# Approximate values from a learned model for possibly hypothetical materials (not simulated directly)

## amorphous germanium-antimony-selenium (22 at.% Ge, 2 at.% Sb and 76 at.% Se)
ML-r2SCAN results
remark: a learned potential made the glass
static dielectric constant: 8.2

## a-Hf20.8Y15.1O64.2
ML-r2SCAN results
remark: a learned potential made the glass
static dielectric constant: 19.3

## a-Si21.6Ca17.6O60.8
ML-r2SCAN results
remark: a learned potential made the glass
static dielectric constant: 8.2

## amorphous Ti44Hf30Zr26 oxynitride with 50% N
ML-r2SCAN results
remark: a learned potential made the glass
static dielectric constant: 30.5